| formula | space group | functional | result |
|---|---|---|---|
| Ga2CdO4 | Ama2, #40 | ML-DFT-HSE06 | electronic dielectric constant 3.36 |
| AgHg2AlS4 | I-4, #82 | ML-DFT-r2SCAN | ion-clamped dielectric constant (r²SCAN) 7.15 |